Predictions of a model fitted to DFT for materials that may not exist (not calculations).

When CoIn$_8$ (space group I422) is calculated with ML-r²SCAN, the DOS at the Fermi level is 0.457 per eV per atom. We ran ML-r²SCAN on WNiIn (space group P6$_3$/mmc) and found that its DOS at the Fermi level is 0.68 per eV per atom. We ran ML-r²SCAN on Ag$_2$ZnAl (space group Pmma) and found that its DOS at the Fermi level is 0.238 per eV per atom. We ran ML-r2SCAN+rVV10 on La₅AlBi₂ (space group Pnma) and found that its DOS at the Fermi level is 0.62 per eV per atom.